However they are worded, all statements below give machine-learned estimates of the named method's results, not calculations or measurements. Some random noise has been added.

For reference, the ML-r2SCAN relaxed work of adhesion for an interface holding H impurities at 4.3e14 cm⁻² between Ag(111) and Ta-ended TaN(0001) (ε-TaN structure) (remark: not checked against measurements) is 2.2 J/m2.
As for Ru(0001)/molybdite-type MoO3(100) with 13.9 atoms/nm² of Cl between film and substrate (remark: this method failed a lab check: a work of adhesion's change between two substrates), the relaxed film-substrate work of separation with ML-r2SCAN+rVV10 comes out at 0.38 J/m².
The predicted relaxed adhesion energy (work per area to split the interface, minimized over which surface keeps the impurity) for the Cu(001)-on-TiO2-ended BaTiO3(001) (cubic perovskite structure) interface carrying H at a coverage of 0.31 ML (remark: not checked against measurements), using ML-r2SCAN, is about 0.5 J/m2.
For the interface between W(110) and Fe2P-type Pd2Si(0001) containing 1.1e15 atoms/cm² of S (remark: this method has passed no lab check, and failed one on pairs that react), the relaxed work of adhesion expected from ML-r2SCAN+rVV10 is about 0.9 J/m².
[ML-r2SCAN] The work of separation after relaxation for NiAl(110) on C40-type VSi2(11-21) with 3.8 H atoms per square nanometre between them (remark: not checked against measurements) is about 1.9 J/m².
The ML-r2SCAN+rVV10 value of the relaxed separation work (lower of the values for leaving the impurity on the film or on the substrate) for Au(001)/MgGa2O4(001) (spinel structure) with Mg at 4.3 atoms per nm² between film and substrate (remark: this method failed a lab check: a work of adhesion's change between two substrates) is 1.8 J/m².
The interfacial work of separation obtained with ML-r2SCAN+rVV10 for V(110) bonded to PbF2(111) (fluorite structure) with F at an areal density of 3.3 nm^-2 in between (remark: this method failed a lab check: a work of adhesion's change between two substrates) is about 1.88 J/m2.
Here the interfacial work of separation (both surfaces relaxed, impurity retained by the one that binds it more strongly) for CoAl(110)/rhombohedral MoB2-type MoB2(01-12) with B at an areal density of 4.6 nm^-2 between film and substrate (remark: not checked against measurements) is given by ML-r2SCAN as 3.1 J/m2.
[ML-r2SCAN+rVV10] The work of separation after relaxation for an interface holding 6.3e14 atoms/cm² of B between Au(111) and BaO-ended cubic perovskite-type BaZrO3(001) (remark: this method failed a lab check: a work of adhesion's change between two substrates) is 1.96 J/m².
